Machine-learning estimates, not calculations

ML-predicted r2SCAN+rVV10 predicts that Nd2O2S(0001) [P-3m1] covered by CdS(10-10) [P6_3mc] has an interface separation energy of 0.91 J/m2. ML-predicted r2SCAN+rVV10 predicts that AgCd2GaS4(100) [Pmn2_1] covered by LaH2(111) [Fm-3m] (remark: this method failed a lab check: work of separation) has an interface separation energy of 1.57 J/m2. ML-predicted r2SCAN+rVV10 gives Lu2WO6(001) [P2/c] covered by Cs(110) [Im-3m] (remark: this method failed a lab check: work of separation) an interface separation energy of 0.92 J/m2. ML-predicted r2SCAN+rVV10 gives I4/mmm NbGa3(112) on C2/m Ta2Te3(20-1) an interface separation energy of 0.81 J/m2. ML-predicted r2SCAN+rVV10 predicts that Fm-3m Pt(110) on R3m NiS(02-21) has an interface separation energy of 2.68 J/m2. ML-predicted r2SCAN+rVV10 predicts that P63/mmc CuScO2(10-10) on Fm-3m Ar(111) has an interface separation energy of 0.15 J/m2. ML-predicted r2SCAN+rVV10 predicts that AlP(100) [F-43m] covered by Ba3GeO(010) [Pnma] has an interface separation energy of 1.86 J/m2. ML-predicted r2SCAN+rVV10 gives I4/mcm Mo5Si3(101) on R-3 SbI3(10-11) (remark: this method failed a lab check: work of separation) an interface separation energy of 2.02 J/m2. ML-predicted r2SCAN+rVV10 predicts that Hf2Si(101) [I4/mcm] covered by CuAl(10-1) [C2/m] has an interface separation energy of 3.4 J/m2. ML-predicted r2SCAN+rVV10 gives P-42m AgIn5Se8(001) on P63/mmc YCuO2(11-22) an interface separation energy of 0.83 J/m2. ML-predicted r2SCAN+rVV10 predicts that RbNdSe2(10-14) [R-3m] covered by NdSe2(10-2) [P2_1/c] has an interface separation energy of 0.69 J/m2. ML-predicted r2SCAN+rVV10 gives TaN(100) [Fm-3m] covered by Co2MnSn(100) [Fm-3m] an interface separation energy of 4.09 J/m2. ML-predicted r2SCAN+rVV10 predicts that the PtCoO2(11−20)–RuAl(110) interface (remark: this method has passed no lab check, and failed one on pairs that react) has a work of interfacial separation per unit area of 3.01 J/m2. ML-predicted r2SCAN+rVV10 gives R32 Ni3S2(01-12) on Pm-3m MgAg(110) an interface separation energy of 2.2 J/m2. ML-predicted r2SCAN+rVV10 predicts that Ti2InN(0001) [P6_3/mmc] covered by MoP(10-11) [P-6m2] has an interface separation energy of 4.7 J/m2. ML-predicted r2SCAN+rVV10 predicts that KN3(001) [I4/mcm] covered by ZrSi(010) [Cmcm] (remark: this method failed a lab check: work of separation) has an interface separation energy of 0.8 J/m2. ML-predicted r2SCAN+rVV10 gives NaCl(100) [Fm-3m] covered by NiSi2(110) [Fm-3m] (remark: this method failed a lab check: work of separation) an interface separation energy of 0.27 J/m2. ML-predicted r2SCAN+rVV10 gives Mo2C(010) [Pbcn] covered by TaSi2(10-11) [P6_422] an interface separation energy of 4.16 J/m2. ML-predicted r2SCAN+rVV10 predicts that Pt(111) on HfSi(111) (FeB structure) (remark: this method has passed no lab check, and failed one on pairs that react) has a work of interfacial separation per unit area of 4.49 J/m2. ML-predicted r2SCAN+rVV10 gives the VSi-ended V3Si(001)–Pd(001) interface (remark: this method has passed no lab check, and failed one on pairs that react) a work of interfacial separation per unit area of 4.64 J/m2. ML-predicted r2SCAN+rVV10 predicts that GaSe(0001) [P-6m2] covered by Hf2Si(101) [I4/mcm] (remark: this method failed a lab check: work of separation) has an interface separation energy of 0.85 J/m2. ML-predicted r2SCAN+rVV10 gives Pnnm InS(100) on I-42d MgSiAs2(101) an interface separation energy of 0.79 J/m2. ML-predicted r2SCAN+rVV10 predicts that LaRhO3(100) [Pnma] covered by HfRu(110) [Pm-3m] (remark: this method failed a lab check: work of separation) has an interface separation energy of 4.5 J/m2. ML-predicted r2SCAN+rVV10 predicts that LiH(100) [Fm-3m] covered by CuSe2(101) [Pnnm] (remark: this method failed a lab check: work of separation) has an interface separation energy of 0.51 J/m2.